crystal  space group  system  theory  remark  result
amorphous Ti–B–Zn–O (18.1 at.% Ti, 15.6 at.% B, 3.3 at.% Zn and 63 at.% O)  -  -  ML-r2SCAN+rVV10  a learned potential made the glass  density 3.29 g/cm³
Sc2SiO4(CO3)  P-1  -  ML-HSE06 hybrid DFT  -  electronic permittivity 3.43
Co₃NbTiHf  C2/m  (001) facet  ML-r2SCAN meta-GGA  -  adsorption energy of F by r2SCAN -2.44 eV
film of Ta₂N (0001) [P3̄1m] on NaMgAs (001) [P4/nmm]  -  -  ML-r2SCAN+rVV10 with HSE06 band edges  this method failed a lab check  electron barrier -0.08 eV
C₁₂H₁₂F₆N₂O₄Si  P2₁/c  -  ML-r2SCAN+rVV10  -  formation energy -0.88 eV per atom
SnAlAu₂Mn₂  P2₁/m  -  ML-r2SCAN meta-GGA  -  shear modulus 29.5 GPa
C₁₀H₁₆O₃  P2₁  -  ML-HSE06 hybrid DFT  -  predicted band gap 5.83 eV
MgCa₂Li₄Si₂N₆  C2/m  vanadium substituting for Mg  ML-r2SCAN with HSE06 band edges  further charges may be stable  transition level above valence band (+1/0) 2.04 eV
amorphous Ge13Ag9Ta78  -  -  ML-r2SCAN with HSE06's shift  a learned potential made the glass; this method failed a lab check  predicted Tauc gap 2.69 eV
Zn₂MgTe₃  Imm2  (010) facet  ML-r2SCAN+rVV10  -  ionization energy 5.70 eV
film of Au (100) [Fm3̄m] on Zn₂SnO₄ (001) [Imma] [spinel (100)]  -  -  ML-r2SCAN+rVV10 with HSE06 band edges  this method failed a lab check  electron barrier 0.71 eV
Co₆FeTc₅  Cmmm  -  ML-r2SCAN meta-GGA  -  plasma frequency 3.56 eV
ZrRh15Al4  P4/mmm  -  ML-r2SCAN meta-GGA  -  plasma frequency 4.26 eV
Cu₂PbS₂  I4₁/amd  -  ML-HSE06 hybrid DFT  -  predicted band gap 1.49 eV
ZrTiRh4  F-43m  (311) surface  ML-r2SCAN meta-GGA  -  surface energy 2.08 J/m²
Sr₅N₂S₂  P1̄  -  ML-r2SCAN+rVV10  -  shear modulus 25.1 GPa